However they are worded, all statements below give machine-learned estimates of the named method's results, not calculations or measurements. Some random noise has been added.

The surrogate HSE06 prediction for the total association energy (energy released when the vacancy and all dopants come together, all species neutral) of a vacant site bordered by three Be and one C in substitutional positions in Ge (Fd-3m) is 2.0 eV.
The entry for an extra B atom between lattice sites placed at the Mo3Si-on-SiGe(110) interface (remark: an idealized interface) records the surrogate r2SCAN interfacial dopant segregation energy as -2.5 eV.
The table lists the surrogate r2SCAN segregation energy for vanadium at an interstitial site at the interface between Mg and Si(001) (remark: an idealized interface) as -1.54 eV.
The surrogate r2SCAN prediction for the segregation energy (minimum dopant energy over interface sites minus its energy within the semiconductor) of a single Ti interstitial at the plane of contact between amorphous Tm0.9Zn0.1O1.45 and Ge(001) (remark: an idealized interface; a learned potential made the glass) is -7.70 eV.
According to surrogate r2SCAN, the segregation energy per atom (most stable interface position minus a position inside the semiconductor) for an interstitial Na atom at the interface between Mo3Si and Si(111) (remark: an idealized interface) equals -0.5 eV.
Based on surrogate r2SCAN, the segregation energy per dopant atom for the Nb interstitial at the junction of Cu2As and Si(001) (remark: an idealized interface) is estimated at about -1.7 eV.
Next is the interface between Pb(001) and MnP-type NiSi(011) containing C at a dose of 4.5e14 cm^-2 (remark: this method has passed no lab check, and failed one on pairs that react), where surrogate r2SCAN+rVV10 puts the work of separation (relaxed, with the impurity staying on whichever surface gives the lower energy) at about 1.4 J/m2.
The table lists the surrogate r2SCAN relaxed separation work for a film of Ni(111) on Si3N4(0001) (α-silicon nitride structure) with an amount of O equivalent to 0.11 ML at the interface (remark: not checked against measurements) as about 1.9 J/m2.
[surrogate HSE06] The neutral-pair binding energy (positive when the pair is more stable than its separate neutral parts) for the Pd-on-Zr substitution and In at a site normally held by Zr on neighbouring sites in HfZrO4 is 1.47 eV.
What does surrogate HSE06 give for the interstitial trapping energy of an interstitial Ag atom trapped by a monovacancy with two Sb substituted in its first shell in silicon (remark: all defects neutral)? 3.8 eV.
The surrogate r2SCAN+rVV10 prediction for the relaxed work of adhesion of the Ta(110)/wurtzite-type AlN(11-20) boundary decorated with C at an areal density of 3.1 nm^-2 (remark: this method failed its lab check) is 2.4 J/m².
Question: For the Fe_i defect at the interface of Eu on SiGe(001) (remark: an idealized interface), what is the minimum segregation energy (interface minus semiconductor interior, at the most favourable site) in surrogate r2SCAN? Answer: -2.8 eV.
For the neutral binding energy (referenced to the two isolated neutral defects, positive if pairing is favoured) for Ru substituting for Ge in the first coordination shell of a single Mg atom replacing Ge in Ge, the surrogate HSE06 value is 0.8 eV.
